Surrogate-model predictions

The Hf_i-N_i complex in m-HfO2 was studied in surrogate HSE06, where its binding energy evaluated at the host's own trapped hole's level equals -3.19 eV.
Vanadium substituting for Si next to a Co interstitial defect in 3C-SiC (F-43m) was studied in estimated HSE, where its binding energy (positive if they attract) (between neutral defects) equals 1.48 eV.
Within surrogate HSE06, the Ag_Si-As_Si complex in diamond cubic Si (Fd-3m) is found to have a binding energy for Ag_Si(-2) + As_Si(+1) → Ag_Si–As_Si(-1) of 1.35 eV.
Substitutional Li on the Ga sublattice paired with a Cr_i interstitial in beta-Ga2O3 (C2/m) was studied in ML-estimated HSE06, where its binding energy associated with Li_Ga(-2) + Cr_i(+1) → Li_Ga–Cr_i(-1) equals 1.59 eV.
Within ML-HSE06, the Al_Zr-Sn_Zr pair in m-ZrO2 is found to have a complex binding energy for total charge 0 of 0.18 eV.
Within ML-predicted HSE06, the C interstitial with the C-on-O substitution as its nearest neighbour in low quartz (SiO2) is found to have a binding energy in the neutral charge state of 4.28 eV.